Estimates only: a machine-learned model predicted what each named method would give, and no value below is a calculation or measurement. Some random noise has been added.

For Ga at a site normally held by Si at the interface of Si(110) with an overlayer of HfGe (FeB type) (remark: an idealized interface), the surrogate r2SCAN meta-GGA interface segregation energy (referenced to the dopant inside the semiconductor, negative if the best interface site attracts it) is -0.99 eV.
Evaluating the segregation energy for one F atom in an interstitial position in the interfacial region of Lu (hcp)/Si(100) (remark: an idealized interface) with surrogate r2SCAN meta-GGA gives about -2.9 eV.
We report the surrogate HSE06 hybrid DFT trapping energy (energy released when the neutral cluster binds one more neutral interstitial) for an extra Cl atom between lattice sites attached to a vacant site bordered by three S in substitutional positions in α-germanium as 3.26 eV.
Estimated segregation energy per dopant atom for one Hf atom in an interstitial position at the boundary between Ge(100) and a film of La3Se4 (remark: an idealized interface) (surrogate r2SCAN meta-GGA): -1.75 eV.
Note on the (V_{Y} + Cuᵢ) complex in cubic Y₂O₃: complex binding energy for neutral pair from neutral constituents (energy released on pairing) with surrogate HSE06 hybrid DFT is about 6.5 eV.
The short answer is that the surrogate r2SCAN meta-GGA work of separation (relaxed, with the impurity staying on whichever surface gives the lower energy) for W(110) in contact with TiC(110) across an interface containing 6.9 atoms of F per square nanometre (remark: not checked against measurements) is about 1.14 J/m2.
For the relaxed work of separation (impurity left on the energetically preferred surface) for Ag(111)/NiSi2(111) with 4.0e14 atoms/cm² of Mg between film and substrate (remark: this method has passed no lab check, and failed one on pairs that react), the surrogate r2SCAN+rVV10 value is about 1.4 J/m2.
Our surrogate r2SCAN meta-GGA estimate of the interface segregation energy (referenced to the dopant inside the semiconductor, negative if the best interface site attracts it) for an extra Na atom between lattice sites where TiAl meets Si(100) (remark: an idealized interface) is -0.5 eV.
Estimated pairing energy (neutral pair from neutral constituents, energy released on pairing) for a nearest-neighbor Co_i–Sr_Ge pair in Ge (surrogate HSE06 hybrid DFT): about 2.09 eV.
Within surrogate HSE06 hybrid DFT, the binding energy of the complex (neutral defects, positive if bound) for Ba on Ti's site next to interstitial vanadium in anatase TiO2 (I41/amd) comes to about 4.50 eV.
When a pair made of Na at the Ge position and a Nb interstitial defect in zinc-blende Si₀.₅Ge₀.₅ (No. 216, ordered alloy) is treated with surrogate HSE06 hybrid DFT, the binding energy Eb (positive means attraction) for neutral pair from neutral constituents is 2.80 eV.
For the complex formed by vanadium at a substitutional site and ruthenium at a substitutional site in diamond-cubic germanium, the binding energy E<sub>b</sub> (positive if bound) for neutral defects expected from surrogate HSE06 hybrid DFT is 1.7 eV.
The predicted relaxed separation work for W(110) on MoN(10-11) with 7.0e14 C atoms per square centimetre between them (remark: not checked against measurements), using surrogate r2SCAN meta-GGA, is 2.79 J/m2.
Turning to Cr(110) on TaN-terminated ε-TaN-type TaN(11-21) with B impurities at 4.3e14 cm⁻² trapped beneath the film (remark: this method has passed no lab check, and failed one on pairs that react), the surrogate r2SCAN+rVV10 separation energy per unit area (after relaxation, impurity kept on the side that minimizes the energy) amounts to about 3.29 J/m2.
